Formula; Theory; Work of adhesion W_adh for rigid separation [J/m2]
VTe2/PtS2 monolayer contact; ML-r²SCAN+rVV10; 0.29
In (101)/GeSe monolayer contact; ML-r²SCAN+rVV10; 0.54